| Compound | Space group | Method | Predicted onset above band gap [eV] |
|---|---|---|---|
| rhombohedral ordered CdTe0.25Se0.75 | R3m | ML-r2SCAN+rVV10 shifted to the HSE06 gap | 0.306 |
| orthorhombic MgGaBO4 | Cmcm | ML-r2SCAN shifted to the HSE06 gap | 0.374 |
| tetragonal KNa2Mg2F7 | I4/mmm | ML-r2SCAN shifted to the HSE06 gap | 0.244 |
| triclinic C20H12AgCu3O3 | P-1 | ML-r2SCAN+rVV10 shifted to the HSE06 gap | 0.090 |